Estimates from a network trained on simulations for real and hypothetical materials (not calculations).

We ran ML-r²SCAN on Mn4C2SbTe (P-6m2) and found that its reflectivity at the bottom of the spectral dip is 42.4 %.

We ran ML-r²SCAN on the Ca-Ga-Pd compound CaGa6Pd2 (#71) and found that its reflectivity at the bottom of the spectral dip is 58.8 %.

We ran ML-r²SCAN on ErAuGe (P63mc) and found that its reflectivity at the bottom of the spectral dip is 49.7 %.

We ran ML-r²SCAN on the Mn-Ir compound Mn3Ir (#71) and found that its reflectivity at the bottom of the spectral dip is 52.2 %.

We ran ML-r²SCAN on the calcium cobalt ruthenium germanide Ca2CoRuGe2 (#115) and found that its reflectivity at the bottom of the spectral dip is 36.0 %.

We ran ML-r2SCAN+rVV10 on BaPtAs (P-6m2) and found that its reflectivity at the bottom of the spectral dip is 23.1 %.

We ran ML-r²SCAN on Y2AgSi3 (Fmmm) and found that its reflectivity at the bottom of the spectral dip is 43.3 %.

When SiP7 (#215) is calculated with ML-r²SCAN, the reflectivity at the bottom of the spectral dip is 30.2 %.